Surrogate-model predictions

{"formula": "monoclinic hafnium(IV) oxide", "case": "Pd_i diffusion, charge state +4", "xc": "surrogate HSE06", "migration barrier [eV]": 3.71}
{"formula": "3C-carborundum", "case": "interstitial vanadium diffusion, charge state +2", "xc": "surrogate r²SCAN", "migration barrier [eV]": 2.87}
{"formula": "wurtzite zinc monoxide", "case": "Te_i diffusion, charge state +6", "xc": "estimated HSE06", "migration barrier [eV]": 2.5}
{"formula": "BeO", "sg": "P63mc", "case": "F migration by the vacancy mechanism, wurtzite, on O's site, paired with a vacancy of O, charge +3", "xc": "estimated HSE06", "migration barrier [eV]": 2.06}
{"formula": "rhombohedral yttrium oxide fluoride", "case": "S_i diffusion, charge state +2", "xc": "ML-r²SCAN", "migration barrier [eV]": 1.51}
{"formula": "bixbyite yttrium sesquioxide", "case": "vacancy-assisted diffusion of substitutional Li on Y sites, charge state -5", "xc": "surrogate HSE06", "migration barrier [eV]": 2}
{"formula": "hexagonal lanthanum sesquioxide", "case": "Cd_i diffusion, charge state +2", "xc": "ML-estimated HSE06", "migration barrier [eV]": 0.6}
{"formula": "bixbyite scandium sesquioxide", "case": "Ag_i diffusion, charge state 0", "xc": "ML-estimated HSE06", "migration barrier [eV]": 1.16}
{"formula": "rock-salt magnesium monoxide", "case": "Pt_i diffusion, charge state +1", "xc": "estimated r²SCAN", "migration barrier [eV]": 0.72}
{"formula": "rutile tin(IV) oxide", "case": "vacancy-assisted diffusion of substitutional Re on Sn sites, charge state -4", "xc": "ML-predicted r²SCAN", "migration barrier [eV]": 3.32}
{"formula": "β-gallium sesquioxide", "case": "Co_i diffusion, charge state +2", "xc": "ML-r²SCAN", "migration barrier [eV]": 0.37}
{"formula": "zinc-blende boron monoarsenide", "case": "C_i diffusion, charge state -1", "xc": "ML-estimated HSE06", "migration barrier [eV]": 1.23}